# Neural-network predictions (not first-principles results)

## Ga₃RhCu (Pm3̄m)
ML-r2SCAN results
plasma frequency: 5.45 eV

## interface between Pd(111) and HfGeO₄(001) (scheelite structure)
ML-r2SCAN+rVV10 results
remark: this method failed a lab check
work of separation: 1.07 J/m²

## TaAlSrBaO₆ (P4/nmm)
ML-HSE06 results
predicted band gap: 4.95 eV

## TiBeSi (P63/mmc), (0001) surface
ML-r2SCAN results
work function: 3.39 eV